Throughout this document, values are a machine-learned model's estimates of what the named functional would produce, not calculations or measurements. Some random noise has been added.

For a system consisting of Ag(111)/CuAl2-type Ni₂B(112) with 4.2e14 atoms/cm² of fluorine between film and substrate (remark: not checked against measurements), the ML-predicted r2SCAN separation energy per unit area (after relaxation, impurity kept on the side that minimizes the energy) is 1.2 J/m^2.
For one hafnium atom in an interstitial position trapped by a dopant-vacancy complex of composition Zn2V in diamond cubic Si (Fd-3m), ML-predicted HSE06 gives the sequential binding energy (energy with which the preformed neutral cluster holds one further neutral interstitial) as 2.7 eV.
At the ML-predicted r2SCAN level, the dopant segregation energy (positive if the dopant prefers the semiconductor interior to every interface site) for the Se_Si substitutional defect sitting between the NbB (relaxed from COD 1511254) film and the Si(001) surface (remark: an idealized interface) is -1.8 eV.
ML-predicted HSE06 pair binding energy (neutral pair from neutral constituents, positive means attraction) for a defect pair of a Zn interstitial and a vanadium interstitial in Cu2O (Pn-3m, no. 224): about 1.4 eV.
ML-predicted r2SCAN | interstitial hydrogen at the interface of Si(001) with an overlayer of Os (remark: an idealized interface) | bulk-to-interface segregation energy | -1.87 eV
In this work, the bulk-to-interface segregation energy for Au on Si(111) with sodium at an interstitial site at the interface (remark: an idealized interface) at the ML-predicted r2SCAN level is -2.6 eV.
The predicted solute segregation energy (energy with the dopant at its preferred interface site less that with it in the semiconductor) for the Sb/SiGe(001) interface with the Hf_i defect (remark: an idealized interface), using ML-predicted r2SCAN, is -2.6 eV.
Checked the ML-predicted HSE06 binding energy (positive if they attract) (between neutral defects) for Cl on S's site next to Mg on Mo's site in 2H-MoS2 (P63/mmc) and got 1.71 eV.
As for Mn on In's site next to Sb on In's site in bixbyite In2O3 (Ia-3), the binding energy (positive if they attract) (between neutral defects) with ML-predicted HSE06 comes out at -0.1 eV.
For lanthanum at the indium position neighboring arsenic at the phosphorus position in ZB InP, ML-predicted HSE06 gives the binding energy for neutral defects (energy released on pairing) as about -0.14 eV.
